{"formula": "Sr₆Ag₆SeS₂O₃F₆", "sg": "P4mm, #99", "xc": "ML-r²SCAN", "electron effective mass m* [m_0]": 0.40}
{"formula": "BaSrPt₁₀", "sg": "P3̄m1, #164", "xc": "ML-r²SCAN", "plasma energy [eV]": 4.18}
{"formula": "amorphous SiO₂-B₂O₃-Ga₂O₃ (molar ratio 88.3:9.5:2.2)", "xc": "ML-r²SCAN", "remark": "a learned potential made the glass", "low-frequency dielectric constant": 3.79}
{"formula": "NdTmO2Te", "sg": "I4mm", "xc": "ML-r²SCAN", "orientation-averaged linear expansion coefficient α(300 K) [×10⁻⁶ K⁻¹]": 11.4}